Surrogate-model predictions

Q: What does ML-estimated HSE06 hybrid DFT give for hafnium-site antimony next to a vacant zirconium site (Sb(Hf)–Va(Zr)) in monoclinic HfZrO₄ [Pc] (ordered arrangement of the alloy atoms)?
A: The binding energy (positive if they attract) (Fermi level at the host's own trapped hole's level) is 0.32 eV.